Q: What does ML-DFT-r2SCAN give for Ca2MnCdSe4 (C2/m) (at 300 K)?
A: The monoisotopic lattice thermal conductivity is 1.71 W/(m·K).

Task: estimate the ML-DFT-r2SCAN result for V solute in Ti at 500 K.
Answer: grain boundary segregation free energy -0.24 eV

Q: What does ML-r²SCAN+rVV10 give for amorphous Ge61Na39 oxide (remark: a learned potential made the glass)?
A: The mass density is 3.76 g/cm3.

Task: estimate the ML-r²SCAN+rVV10 with HSE06 band edges result for Cmc21 SrBi2Ta2O9(100) on Fd-3m Si(110).
Answer: valence band discontinuity ΔEv (positive if higher in SrBi2Ta2O9) -2.63 eV

Q: What does ML-r²SCAN+rVV10 with HSE06 band edges give for a NiS (11-20) contact to AgGaSe2 (110) (remark: this method failed a lab check)?
A: The barrier height ΦBn is 0.57 eV.

Task: estimate the ML-r²SCAN+rVV10 result for NbOICl2 (C2).
Answer: predicted Eg 1.56 eV

Task: estimate the ML-r²SCAN+rVV10 result for BeSe2 (P21/c).
Answer: shear modulus 25.1 GPa

Q: What does ML-DFT-r2SCAN give for Ta3Zn2PtC (Fd-3m)?
A: The predicted Eg is 0.00 eV.

Task: estimate the ML-DFT-r2SCAN result for C2ON2 (Cm) (at 300 K).
Answer: monoisotopic lattice thermal conductivity 9.3 W/(m·K)

Task: estimate the ML-DFT-r2SCAN result for amorphous SiO2/HfO2 with an oxide layer of 50% Be and 50% Te (remark: a learned potential made the glass; this method failed a lab check; the HfO2 is largely crystalline).
Answer: ΔVth -0.420 V

Q: What does ML-DFT-r2SCAN give for amorphous SiO2/HfO2 with a mixed-oxide dipole layer (75% Pa, 25% Ti) (remark: a learned potential made the glass; this method failed a lab check; the HfO2 is largely crystalline)?
A: The ΔVth is -0.179 V.

Q: What does ML-r²SCAN+rVV10 with HSE06 band edges give for the CaWO4 (112)–Ag (111) interface?
A: The barrier height ΦBn is 1.36 eV.

Q: What does an ML model of a dielectric-dependent hybrid+SOC give for AgTaO3/PbZrO3 on a (001) NaNbO3 substrate (remark: this method failed a lab check)?
A: The valence band discontinuity ΔEv (positive if higher in AgTaO3) is -0.24 eV.

Q: What does ML-DFT-r2SCAN give for a crystalline Nb3HfC4/ZrO2 gate stack, with 7 interfacial O atoms per nm² (remark: a learned potential made the glass; this method failed a lab check)?
A: The effective work function is 3.86 eV.

Task: estimate the ML-r²SCAN+rVV10 with HSE06 band edges result for an In2S3 (001)/TiO2 (100) [P42/mnm] junction.
Answer: valence band discontinuity ΔEv (positive if higher in In2S3) 1.52 eV

Q: What does ML-DFT-HSE06 give for the (10-11) surface of AgYSe2 (P-3m1) (from the bulk band edges)?
A: The ionization potential is 5.70 eV.